magnesium hexafluorogermanate (MgGeF6) [P-1] by ML-r²SCAN → phonon free energy at 600 K -53 meV per atom
Ca3SbN [P63/mmc] by ML-r2SCAN+rVV10 → phonon free energy at 600 K -129 meV per atom
Rb3KGa4O8 [P2_1] by ML-r2SCAN+rVV10 → phonon free energy at 600 K -96 meV per atom
europium iron arsenide (EuFe2As2) [I4/mmm] by ML-r²SCAN → phonon free energy at 600 K -174 meV per atom
NiPd3O6 [Cmmm] by ML-r²SCAN → phonon free energy at 600 K -28 meV per atom
FrMgAlF6 [R3m] by ML-r²SCAN → phonon free energy at 600 K -82 meV per atom
Be2Bi2Se5 [P-3m1] by ML-r2SCAN+rVV10 → phonon free energy at 600 K -172 meV per atom
CoPtGa2O6 [Pbcn] by ML-r2SCAN+U → phonon free energy at 600 K -34 meV per atom
Si2NiPd [R3m] by ML-r²SCAN → phonon free energy at 600 K -110 meV per atom
KScO2 [P6_3/mmc] by ML-r²SCAN → phonon free energy at 600 K -60 meV per atom
hafnium monosilicide (HfSi) [Pnma] by ML-r²SCAN → phonon free energy at 600 K -107 meV per atom
PbSc4Si5O17 [P2_1/m] by ML-r²SCAN → phonon free energy at 600 K -9 meV per atom
Si4Sb8Se7S21 [Cmc2_1] by ML-r²SCAN → phonon free energy at 600 K -148 meV per atom
CoLaF6 [P-1] by ML-r2SCAN+U → phonon free energy at 600 K -100 meV per atom
BiI2Cl [P1] by ML-r2SCAN+rVV10 → phonon free energy at 600 K -273 meV per atom
potassium gallium hydride (KGaH4) [Pnma] by ML-r²SCAN → phonon free energy at 600 K 16 meV per atom
MgP2 [P4_12_12] by ML-r2SCAN+rVV10 → phonon free energy at 600 K -84 meV per atom
CaMg2Fe2N4 [Cm] by ML-r²SCAN → phonon free energy at 600 K -38 meV per atom
In3NiPd8C8 [P6/mmm] by ML-r²SCAN → phonon free energy at 600 K -96 meV per atom
Sr3NiSi2O8 [Pmc2_1] by ML-r2SCAN+U → phonon free energy at 600 K -46 meV per atom
HfCo3P2 [C2/m] by ML-r2SCAN+rVV10 → phonon free energy at 600 K -91 meV per atom
K6Na3CrAs4 [P6_3/mmc] by ML-r2SCAN+rVV10 → phonon free energy at 600 K -205 meV per atom
Sb2AlC2 [P-1] by ML-r2SCAN+rVV10 → phonon free energy at 600 K -64 meV per atom
RbCu3Sc2Te5 [Cmcm] by ML-r²SCAN → phonon free energy at 600 K -217 meV per atom
Li3Mn(CO3)(SbO4) [P2_1/m] by ML-r2SCAN+U → phonon free energy at 600 K -20 meV per atom
MgHfSe3 [Pnma] by ML-r2SCAN+rVV10 → phonon free energy at 600 K -175 meV per atom
Cs2BiMoO4(SbO4) [Ibca] by ML-r²SCAN → phonon free energy at 600 K -110 meV per atom
LaMnV2O6 [Pca2_1] by ML-r2SCAN+U → phonon free energy at 600 K -50 meV per atom
Ga2SnO4 [Ama2] by ML-r²SCAN → phonon free energy at 600 K -69 meV per atom
silicon telluride (Si2Te3) [P-31m] by ML-r2SCAN+rVV10 → phonon free energy at 600 K -181 meV per atom
Ba4Sc3CuP4 [Amm2] by ML-r2SCAN+rVV10 → phonon free energy at 600 K -175 meV per atom
sodium titanium phosphate (NaTi2(PO4)3) [R-3c] by ML-r²SCAN → phonon free energy at 600 K -5 meV per atom